Machine-learning estimates, not calculations

compound; space group; case; functional; E_bind (> 0 is attractive) for As_{N}[0] + F_{N}[+2] -> (As_{N}–F_{N})[+2] [eV]
wurtzite gallium nitride; P63mc; nearest-neighbor As_{N}–F_{N} pair; ML-estimated DFT-HSE06; 0.21